Formula, Theory, Energy per unit interface area [J m-2]
ZrB2/Ga2AsP(001) metal-semiconductor junction, ML-DFT-r2SCAN, 1.42
TiSi/CdSe(0001) metal-semiconductor junction, ML-DFT-r2SCAN, 0.17
ZrN on CdS(10-10), ML-DFT-r2SCAN, 0.58
"ScAg4/Si(100) metal-semiconductor junction, with interfacial P", ML-DFT-r2SCAN, 0.47
ScNi2Ga/GaN(000-1) metal-semiconductor junction, ML-DFT-r2SCAN, 0.35
LaSi2/AlSb(001) metal-semiconductor junction, ML-DFT-r2SCAN, -0.06
Hf2Ni/Si(111) metal-semiconductor junction, ML-DFT-r2SCAN, -0.33
ScSb/c-BN(110) metal-semiconductor junction, ML-DFT-r2SCAN, 2.66
TaIr3/BAs(001) metal-semiconductor junction, ML-DFT-r2SCAN, 1.65
Ru2Si/ZnSe(110) metal-semiconductor junction, ML-DFT-r2SCAN, 1.41
YNi on InGaP2(001), ML-DFT-r2SCAN, -1.81
RuZn3/CdSe(000-1) metal-semiconductor junction, ML-DFT-r2SCAN, 0.61
Sc5Si3 on ZnS(001), ML-DFT-r2SCAN, -0.89
HfIr3/3C-SiC(100) metal-semiconductor junction, ML-DFT-r2SCAN, 1.77
"Ni2Ga3/Si(111) metal-semiconductor junction, with interfacial La", ML-DFT-r2SCAN, 0.36
ScRh3/H-terminated diamond(100) metal-semiconductor junction, ML-DFT-r2SCAN, 1.85